Every entry in this file is a machine-learned estimate of what the listed functional would return, not a calculated or measured result. Some random noise has been added.

Surrogate r2SCAN+rVV10 predicts the work of separation (relaxed, with the impurity staying on whichever surface gives the lower energy) for an overlayer of Cu (111) on tetragonal zirconia-type ZrO2 (101) with Zr at 8.8 atoms per nm² at the buried interface (remark: this method failed a lab check: a work of adhesion's change between two substrates) to be 2.7 J m⁻².
We report the surrogate r2SCAN+rVV10 work of separation after relaxation for Ag (111) bonded to VN (001) with 4.8e14 Si atoms per square centimetre in between (remark: this method has passed no lab check, and failed one on pairs that react) as 1.1 J m⁻².
As for SrO-terminated SrTiO3 (001) coated with W (110), with S at 4.9 atoms per nm² at the boundary (remark: this method failed a lab check: a work of adhesion's change between two substrates), the work of adhesion (energy per area to part the interface into relaxed surfaces, leaving the impurity where the energy is lower) with surrogate r2SCAN+rVV10 comes out at 0.7 J m⁻².
Q: What is the surrogate r²SCAN relaxed adhesion energy (work per area to split the interface, minimized over which surface keeps the impurity) for a film of Cu (111) on ZrC (001) with Cl at a coverage of 0.67 ML at the interface (remark: not checked against measurements)? A: about 1.5 J m⁻².
Method: surrogate r2SCAN+rVV10; property: interfacial work of separation; structure: an overlayer of Zn (0001) on Ti-terminated Ti2AlC (0001) with Cl at 5.3 atoms per nm² at the buried interface (remark: this method has passed no lab check, and failed one on pairs that react); value: about 0.5 J m⁻².
If you need the film-substrate work of separation (including relaxation, with the impurity remaining on the surface where it is more stable) for a film of Ag (111) on TaN-terminated Ta2N (11-21) with 8.8 Mg atoms per square nanometre at the interface (remark: this method has passed no lab check, and failed one on pairs that react), surrogate r2SCAN+rVV10 gives 2.4 J m⁻².
Turning to a film of Pb (111) on tungsten carbide-type TaN (10-10) with 9.5e14 O atoms per square centimetre at the interface (remark: not checked against measurements), the surrogate r²SCAN work of separation (relaxed, with the impurity staying on whichever surface gives the lower energy) amounts to 0.65 J m⁻².
If surrogate r2SCAN+rVV10 is used for Pt (001) in contact with Li-terminated LiAlO2 (101) across an interface containing 2.4 N atoms per square nanometre (remark: this method failed a lab check: a work of adhesion's change between two substrates), the resulting relaxed work of separation (impurity left on the energetically preferred surface) is 1.0 J m⁻².
For the work of adhesion (energy per area to part the interface into relaxed surfaces, leaving the impurity where the energy is lower) of Ag (001) on SnO2 (110) with 9.3 atoms/nm² of N trapped beneath the film (remark: not checked against measurements), surrogate r²SCAN yields about 0.20 J m⁻².
With the surrogate r2SCAN+rVV10 functional, the work of separation (relaxed separated slabs minus the joined interface, per unit area, with the impurity on its preferred side) for Ta (110) in contact with N-terminated Ta2N (-12-11) across an interface containing 10.8 atoms of C per square nanometre (remark: this method has passed no lab check, and failed one on pairs that react) works out to about 3.0 J m⁻².
